# Properties predicted by machine learning for known or invented materials (not simulated directly)

BaCu2As2 in #139 by ML-r²SCAN+rVV10 => interband ε2 (0.5 eV) 30
Sc6V5In3Ni2Rh16 in #2 by ML-DFT (r2SCAN) => interband ε2 (0.5 eV) 75
La6RhGe2 in #189 by ML-DFT (r2SCAN) => interband ε2 (0.5 eV) 84
Ba3Mg4Ta3Be6B6 in #51 by ML-r²SCAN+rVV10 => interband ε2 (0.5 eV) 42
SrHg2Rh2 in #139 by ML-DFT (r2SCAN) => interband ε2 (0.5 eV) 36
La3SmAl7Co3Ni2 in P6/mmm by ML-DFT (r2SCAN) => interband ε2 (0.5 eV) 58
Hf2V3Ga in #166 by ML-DFT (r2SCAN) => interband ε2 (0.5 eV) 75
Pd3AuB in #12 by ML-DFT (r2SCAN) => interband ε2 (0.5 eV) 61